Machine-learning estimates for known or invented materials (not first-principles results):

[ML-DFT (r2SCAN)] Hf2GeSi [Pmma]: small-sphere absorption in water over the 400–700 nm range = 13 μm²/μm³
[ML-DFT (r2SCAN)] Ta2Au3Sb [P-3m1]: small-sphere absorption in water over the 400–700 nm range = 13 μm²/μm³
[ML-DFT (r2SCAN)] Ca2AuP3 [Fmmm]: small-sphere absorption in water over the 400–700 nm range = 10 μm²/μm³
[ML-DFT (r2SCAN)] La4PdZn3 [P4/mmm]: small-sphere absorption in water over the 400–700 nm range = 21 μm²/μm³
[ML-DFT (r2SCAN)] YZr2In7Ir2Pt6 [I4/mmm]: small-sphere absorption in water over the 400–700 nm range = 15 μm²/μm³
[ML-DFT (r2SCAN)] MnNi2MgN [P4/mmm]: small-sphere absorption in water over the 400–700 nm range = 18 μm²/μm³
[ML-DFT (r2SCAN)] La2Pd2Zn3 [C2/m]: small-sphere absorption in water over the 400–700 nm range = 20 μm²/μm³
[ML-DFT (r2SCAN)] SiCu2Cd [P4/mmm]: small-sphere absorption in water over the 400–700 nm range = 15 μm²/μm³
[ML-DFT (r2SCAN)] TiTaNb2C4 [P2/m]: small-sphere absorption in water over the 400–700 nm range = 17 μm²/μm³
[ML-DFT (r2SCAN)] LaGe8Zn4 [I4/mmm]: small-sphere absorption in water over the 400–700 nm range = 10 μm²/μm³
[ML-r²SCAN+rVV10] TaMo3S8 [Pmm2]: small-sphere absorption in water over the 400–700 nm range = 4.7 μm²/μm³
[ML-DFT (r2SCAN)] SrBaMgGa [F-43m]: small-sphere absorption in water over the 400–700 nm range = 28 μm²/μm³
[ML-DFT (r2SCAN)] La4PtGa3 [P6/mmm]: small-sphere absorption in water over the 400–700 nm range = 19 μm²/μm³
[ML-DFT (r2SCAN)] La2SnB2Pd14Pt3 [P-4m2]: small-sphere absorption in water over the 400–700 nm range = 15 μm²/μm³
[ML-DFT (r2SCAN)] Zr4NiPd [Cmmm]: small-sphere absorption in water over the 400–700 nm range = 14 μm²/μm³
[ML-DFT (r2SCAN)] Ti6Ta2N [C2/m]: small-sphere absorption in water over the 400–700 nm range = 14 μm²/μm³
[ML-DFT (r2SCAN)] ZnPtP [Pmc21]: small-sphere absorption in water over the 400–700 nm range = 11 μm²/μm³
[ML-DFT (r2SCAN)] RhGaNi [F-43m]: small-sphere absorption in water over the 400–700 nm range = 20 μm²/μm³
[ML-DFT (r2SCAN)] Hf2Zn2Ir [P4/mbm]: small-sphere absorption in water over the 400–700 nm range = 13 μm²/μm³
[ML-DFT (r2SCAN)] Mn2CuAl [P4/mmm]: small-sphere absorption in water over the 400–700 nm range = 18 μm²/μm³
[ML-DFT (r2SCAN)] Sr3Mn2Si2 [C2/m]: small-sphere absorption in water over the 400–700 nm range = 19 μm²/μm³
[ML-DFT (r2SCAN)] Ba12Ni6Si [Im-3]: small-sphere absorption in water over the 400–700 nm range = 22 μm²/μm³
[ML-r²SCAN+rVV10] Ba10Cu3P6Pd4Pt [P-42m]: small-sphere absorption in water over the 400–700 nm range = 14 μm²/μm³
[ML-DFT (r2SCAN)] Hf4Ni7Ge6 [Im-3m]: small-sphere absorption in water over the 400–700 nm range = 13 μm²/μm³
[ML-DFT (r2SCAN)] YCoSn2 [Cmcm]: small-sphere absorption in water over the 400–700 nm range = 12 μm²/μm³
[ML-DFT (r2SCAN)] Zr3Hf2 [Pnma]: small-sphere absorption in water over the 400–700 nm range = 12 μm²/μm³
[ML-DFT (r2SCAN)] MgPd6Ga [P4/mmm]: small-sphere absorption in water over the 400–700 nm range = 15 μm²/μm³
[ML-DFT (r2SCAN)] In4Pd3Ge [Immm]: small-sphere absorption in water over the 400–700 nm range = 16 μm²/μm³
[ML-DFT (r2SCAN)] Ba8In3O11 [R-3m]: small-sphere absorption in water over the 400–700 nm range = 3.3 μm²/μm³
[ML-DFT (r2SCAN)] ScRh [Pm-3m]: small-sphere absorption in water over the 400–700 nm range = 23 μm²/μm³
[ML-DFT (r2SCAN)] HfNb2Sc2 [Cmcm]: small-sphere absorption in water over the 400–700 nm range = 15 μm²/μm³
[ML-DFT (r2SCAN)] CaIrScGa [Cmc21]: small-sphere absorption in water over the 400–700 nm range = 19 μm²/μm³